Estimates, from a fitted model

For each compound: ML-estimated longitudinal sound velocity v_L [mm/μs]; ML-estimated bulk modulus K [GPa]; ML-estimated heat of formation [eV/atom]; ML-estimated thermal expansion coefficient α [ppm/°C]; ML-estimated average atomic volume [Å^3]
GaGeTe$_{3}$ is 2.89 35 -0.27 13.7 29.8
ZrInRh is 4.68 140 -0.73 11.4 18.76
K$_{8}$Zn$_{4}$Cu$_{14}$Sb$_{28}$ is 3.41 41 -0.20 21.1 26.7
KCoSb is 3.28 25 -0.24 26.4 28.3
Sr3Li4Si2N6 is 6.6 90 -1.07 12.5 12.32
Rb$_{2}$Li$_{3}$Be$_{2}$F$_{9}$ is 4.22 28 -3.34 27.5 13.67
SrH$_{4}$SeO$_{6}$ is 4.24 36 -1.47 22.4 11.52
Ca$_{0.92}$V$_{4}$Sb$_{1.65}$Sn$_{10.35}$ is 4.15 74 -0.23 15.8 21.9
KFe$_{1.98}$Co$_{0.02}$As$_{2}$ is 3.78 40 -0.37 24.9 20.5
Na2LiGaP2 is 5.2 39 -0.64 21.5 19.40
Sr2Ge0.1Si0.9 is 3.96 32 -0.44 17.2 33.4
Ba$_{5}$CdO$_{6}$ is 4.42 79 -2.61 15.4 19.46
FeI$_{3}$ is 2.28 13 -0.30 28.2 35.6
Yb$_{2}$Sn$_{3}$Se$_{3}$S$_{6}$ is 3.60 43 -1.03 10.7 24.1
H$_{4}$Si is 3.29 3.5 0.03 32.7 13.79
TiZn$_{2}$H$_{2}$O$_{5}$ is 5.7 78 -2.00 7.8 10.94